{"compound": "AuSnSe2 (02-21) surface", "space_group": "R-3m", "method": "ML-r2SCAN meta-GGA", "vacuum work function [eV]": 4.86}